Estimates for ideal, clean interfaces

cubic CdSe (100) on a cubic ZnS (100) substrate
functional: ML-predicted r²SCAN+rVV10
work per unit area to separate the interface into two free surfaces: 0.8 J m-2

Be (0001)/MgWO4 (010) (wolframite structure)
functional: ML-predicted r²SCAN+rVV10
remark: this method failed a lab check: a work of adhesion's change between two substrates
reversible work per unit area to separate the interface into two free surfaces: 0.5 J m-2

Dy (10-10) on a V (100) substrate
functional: ML-predicted r²SCAN+rVV10
work per unit area to separate the interface into two free surfaces: 2.9 J m-2

Na (110) on a RbI (100) substrate
functional: ML-predicted r²SCAN+rVV10
remark: this method failed a lab check: work of separation
work per unit area to separate the interface into two free surfaces: 0.2 J m-2

NiAl (110) on a bcc W (100) substrate
functional: ML-predicted r²SCAN+rVV10
work per unit area to separate the interface into two free surfaces: 4.2 J m-2

SrGa4 (101) on an AgAlTe2 (110) substrate
functional: ML-predicted r²SCAN+rVV10
remark: this method failed a lab check: work of separation
work per unit area to separate the interface into two free surfaces: 1 J m-2

I-42d CdGeAs2(100) on I-42d MgGeAs2(100)
functional: ML-predicted r²SCAN+rVV10
work per unit area to separate the interface into two free surfaces: 1.1 J m-2

TaB2 (10-11) on a Pb (111) substrate
functional: ML-predicted r²SCAN+rVV10
work per unit area to separate the interface into two free surfaces: 1.4 J m-2

InP (110) on a ZnTe (100) substrate
functional: ML-predicted r²SCAN+rVV10
work per unit area to separate the interface into two free surfaces: 0.7 J m-2

Fe (110) on a Sr2Nb5O9 (001) substrate
functional: ML-predicted r²SCAN+rVV10
work per unit area to separate the interface into two free surfaces: 2.1 J m-2

Pd2B (110) on a Mg2Si (110) substrate
functional: ML-predicted r²SCAN+rVV10
remark: this method failed a lab check: work of separation
work per unit area to separate the interface into two free surfaces: 2.2 J m-2

C2/m Nb6C5(021) on R3m MoS2(0001)
functional: ML-predicted r²SCAN+rVV10
remark: this method failed a lab check: work of separation
work per unit area to separate the interface into two free surfaces: 1.1 J m-2

Fd-3m ZrW2(110) on Pm-3m HoRh(110)
functional: ML-predicted r²SCAN+rVV10
work per unit area to separate the interface into two free surfaces: 3.7 J m-2

SrGd2O4 (001) on a MgI2 (0001) substrate
functional: ML-predicted r²SCAN+rVV10
work per unit area to separate the interface into two free surfaces: 0.2 J m-2

TaNi2 (110) on a BeSiN2 (010) substrate
functional: ML-predicted r²SCAN+rVV10
remark: this method failed a lab check: work of separation
work per unit area to separate the interface into two free surfaces: 2.8 J m-2

P63/mmc WB2(0001) on Fd-3m YIr2(111)
functional: ML-predicted r²SCAN+rVV10
work per unit area to separate the interface into two free surfaces: 4.6 J m-2

Pm-3m ScPt3(100) on P63/mmc Ru(10-11)
functional: ML-predicted r²SCAN+rVV10
work per unit area to separate the interface into two free surfaces: 4.5 J m-2

Pnma PdSi(111) on R-3m PtTe(0001)
functional: ML-predicted r²SCAN+rVV10
work per unit area to separate the interface into two free surfaces: 1.1 J m-2

IrGe (001) on a WC (10-10) substrate
functional: ML-predicted r²SCAN+rVV10
work per unit area to separate the interface into two free surfaces: 3.1 J m-2

V3S (100) on an AlSb (110) substrate
functional: ML-predicted r²SCAN+rVV10
remark: this method failed a lab check: work of separation
work per unit area to separate the interface into two free surfaces: 1.8 J m-2

P63/mmc Nd(0001) on R-3m SnSb2Te4(0001)
functional: ML-predicted r²SCAN+rVV10
remark: this method failed a lab check: work of separation
work per unit area to separate the interface into two free surfaces: 1.7 J m-2

PtCoO2 (0001) on a CaI2 (0001) substrate
functional: ML-predicted r²SCAN+rVV10
remark: this method failed a lab check: work of separation
work per unit area to separate the interface into two free surfaces: 1.2 J m-2

Pm-3m BaMoO3(100) on Im-3m Ta(110)
functional: ML-predicted r²SCAN+rVV10
work per unit area to separate the interface into two free surfaces: 3.6 J m-2

Fm-3m ZrN(100) on Fm-3m MnS(100)
functional: ML-predicted r²SCAN+rVV10
remark: this method failed a lab check: work of separation
work per unit area to separate the interface into two free surfaces: 1.4 J m-2

Pm-3m ScPt(110) on Pm-3m YbPd(111)
functional: ML-predicted r²SCAN+rVV10
work per unit area to separate the interface into two free surfaces: 2.5 J m-2

Pnnm NiSb2(101) on Fm-3m Ni(100)
functional: ML-predicted r²SCAN+rVV10
work per unit area to separate the interface into two free surfaces: 2.5 J m-2

Fm-3m InTe(100) on Fd-3m Fe3O4(100)
functional: ML-predicted r²SCAN+rVV10
work per unit area to separate the interface into two free surfaces: 1 J m-2

Ba3TiS5 (001) on an InP (100) substrate
functional: ML-predicted r²SCAN+rVV10
work per unit area to separate the interface into two free surfaces: 1.3 J m-2

AgMg(110) on Ta3N5(110) (pseudobrookite structure)
functional: ML-predicted r²SCAN+rVV10
remark: this method failed its lab check
reversible work per unit area to separate the interface into two free surfaces: 1.3 J m-2

CuAu (101)/LiF (110) (rock salt structure)
functional: ML-predicted r²SCAN+rVV10
remark: this method failed a lab check: a work of adhesion's change between two substrates
reversible work per unit area to separate the interface into two free surfaces: 0.5 J m-2

P-31c Ti3O(10-11) on Pbcn V2C(110)
functional: ML-predicted r²SCAN+rVV10
work per unit area to separate the interface into two free surfaces: 4.9 J m-2

TmAu (110) on a triclinic HfZrO4 (001) [baddeleyite (001)] substrate
functional: ML-predicted r²SCAN+rVV10
remark: this method failed a lab check: work of separation
work per unit area to separate the interface into two free surfaces: 2 J m-2